Surrogate-model predictions

surrogate HSE06 hybrid DFT predicts that the Sc–Nb complex (ScHf–NbHf) in o-hafnium oxide (Pca2_1) has an Eb (energy cost of separating the pair) for Fermi level at the host's own trapped hole's level of -0.1 eV.
ML-estimated HSE06 hybrid DFT predicts that the Ca–C complex (CaGa–CGa) in beta-gallium oxide has an Eb (energy cost of separating the pair) for C(Ga)^{•} + Ca(Ga)^{×} ⇌ (C(Ga)-Ca(Ga))^{•} of 1.22 eV.
ML-predicted HSE06 hybrid DFT gives the Fe–Na complex (Fe(i)–Na(Cd)) in zinc-blende cadmium telluride (F-43m) an Eb (energy cost of separating the pair) for neutral defects of 1.48 eV.
estimated HSE06 hybrid DFT predicts that Ca on Sr's site next to Mg on Ti's site in tetragonal SrTiO3 (I4/mcm) has an Eb (energy cost of separating the pair) for Ca(Sr)^{×} + Mg(Ti)^{×} + h⁺ ⇌ (Ca(Sr)-Mg(Ti))^{•} of 0.17 eV.
surrogate HSE06 hybrid DFT gives the Ga–C complex (GaO–CO) in wurtzite beryllium oxide an Eb (energy cost of separating the pair) for C(O)′ + Ga(O)^{×} ⇌ (C(O)-Ga(O))′ of 3.17 eV.
ML-HSE06 hybrid DFT predicts that the W–N complex (WGa–NGa) in hexagonal gallium nitride has an Eb (energy cost of separating the pair) for N(Ga)^{•} + W(Ga)^{••} ⇌ (N(Ga)-W(Ga))^{•••} of 0.65 eV.
ML-HSE06 hybrid DFT predicts that the Hf–C complex (HfGe–CGe) in rutile germanium dioxide (P4_2/mnm) has an Eb (energy cost of separating the pair) for neutral defects of 0.43 eV.
estimated HSE06 hybrid DFT gives Se on P's site next to interstitial Cu in zinc-blende InP (F-43m) an Eb (energy cost of separating the pair) for Se(P)^{•} + Cu(i)^{•} ⇌ (Se(P)-Cu(i))^{••} of -0.37 eV.
ML-predicted HSE06 hybrid DFT predicts that the Sb–C complex (SbC–CSi) in 4H-silicon carbide (P6_3mc) has an Eb (energy cost of separating the pair) for C(Si)^{×} + Sb(C)^{•} ⇌ (C(Si)-Sb(C))^{•} of 1.62 eV.
ML-HSE06 hybrid DFT predicts that the Sn–As complex (SnAl–AsAl) in α-alumina (R-3c) has an Eb (energy cost of separating the pair) for As(Al)^{×} + Sn(Al)^{•} ⇌ (As(Al)-Sn(Al))^{•} of 0.22 eV.
surrogate HSE06 hybrid DFT predicts that the Cr–Fe complex (Cr(i)–Fe(Hf)) in ordered Hf0.5Zr0.5O2 (Pc) (ordered alloy structure) has an Eb (energy cost of separating the pair) for EF at the CBM of -0.04 eV.
ML-HSE06 hybrid DFT predicts that In on Ga's site next to Mo on Ga's site in zinc-blende GaAs (F-43m) has an Eb (energy cost of separating the pair) for In(Ga)^{×} + Mo(Ga)^{×} ⇌ (In(Ga)-Mo(Ga))^{×} of 0.06 eV.
ML-predicted HSE06 hybrid DFT gives the Ta–Sr complex (TaZn–SrIn) in InGaZnO4 (IGZO) (P2/m) (ordered alloy structure) an Eb (energy cost of separating the pair) for Sr(In)′ + Ta(Zn)^{••} ⇌ (Sr(In)-Ta(Zn))^{•} of 0.69 eV.
ML-HSE06 hybrid DFT gives Fe on Si's site next to a vacancy of Si in diamond cubic Si (Fd-3m) an Eb (energy cost of separating the pair) for Fe(Si)^{•} + V(Si)^{×} ⇌ (Fe(Si)-V(Si))^{•} of 1.67 eV.
ML-HSE06 hybrid DFT predicts that the Mn–Ga complex (Mn(i)–Ga(Zr)) in monoclinic zirconia has an Eb (energy cost of separating the pair) for Ga(Zr)′ + Mn(i)^{•••} ⇌ (Ga(Zr)-Mn(i))^{••} of 1.59 eV.
estimated HSE06 hybrid DFT predicts that the vacancy–Hf complex (VN–HfSi) in beta-silicon nitride (P6_3/m) has an Eb (energy cost of separating the pair) for neutral defects of 1.78 eV.
ML-estimated HSE06 hybrid DFT gives Ga on La's site next to Ti on Al's site in rhombohedral LaAlO3 (R-3c) an Eb (energy cost of separating the pair) for neutral defects of 0.26 eV.
ML-predicted HSE06 hybrid DFT gives the Ni–Fe complex (Ni(i)–Fe(i)) in 2H-molybdenum disulfide (P6_3/mmc) an Eb (energy cost of separating the pair) for Fe(i)^{•} + Ni(i)^{•} ⇌ (Fe(i)-Ni(i))^{••} of -0.14 eV.
ML-estimated HSE06 hybrid DFT predicts that the F–Ag complex (FO–AgIn) in bixbyite indium oxide (Ia-3) has an Eb (energy cost of separating the pair) for Ag(In)′′ + F(O)^{•} ⇌ (Ag(In)-F(O))′ of 1.23 eV.
ML-predicted HSE06 hybrid DFT gives the In–F complex (InB–FN) in hexagonal boron nitride an Eb (energy cost of separating the pair) for neutral defects of 3.34 eV.
ML-estimated HSE06 hybrid DFT predicts that the Ti–Na complex (TiAl–NaAl) in wurtzite aluminum nitride (P6_3mc) has an Eb (energy cost of separating the pair) for neutral defects of 3.31 eV.
ML-estimated HSE06 hybrid DFT gives F on As's site next to Y on Ga's site in CuAu-I ordered InGaAs2 (P-4m2) (an ordered alloy) an Eb (energy cost of separating the pair) for F(As)^{•} + Y(Ga)^{×} ⇌ (F(As)-Y(Ga))^{•} of 0.99 eV.
estimated HSE06 hybrid DFT predicts that the N–Si complex (N(i)–Si(Ge)) in alpha-germanium has an Eb (energy cost of separating the pair) for EF at the VBM of 0.5 eV.
ML-estimated HSE06 hybrid DFT predicts that the Cr–Sn complex (Cr(i)–Sn(Si)) in alpha-quartz silica has an Eb (energy cost of separating the pair) for Sn(Si)^{×} + Cr(i)^{••} ⇌ (Sn(Si)-Cr(i))^{••} of 0.38 eV.
surrogate HSE06 hybrid DFT predicts that the Zn–Cu complex (ZnO–CuZn) in wurtzite zinc oxide has an Eb (energy cost of separating the pair) for Cu(Zn)^{×} + Zn(O)^{•••} ⇌ (Cu(Zn)-Zn(O))^{•••} of 1.42 eV.
ML-estimated HSE06 hybrid DFT predicts that Si on C's site next to interstitial C in C (Fd-3m) has an Eb (energy cost of separating the pair) for Si(C)^{×} + C(i)′ ⇌ (Si(C)-C(i))′ of 2.11 eV.
ML-HSE06 hybrid DFT predicts that Mn on Y's site next to a vacancy of O in cubic Y2O3 (Ia-3) has an Eb (energy cost of separating the pair) for Mn(Y)′ + V(O)^{×} ⇌ (Mn(Y)-V(O))′ of 0.54 eV.
ML-HSE06 hybrid DFT predicts that the Co–As complex (Co(i)–As(S)) in tungstenite (tungsten disulfide) (P6_3/mmc) has an Eb (energy cost of separating the pair) for EF at midgap of 0.62 eV.
ML-estimated HSE06 hybrid DFT predicts that Mg on Zr's site next to a vacancy of Zr in ZrSiO4 (I41/amd) has an Eb (energy cost of separating the pair) for EF at the VBM of -0.2 eV.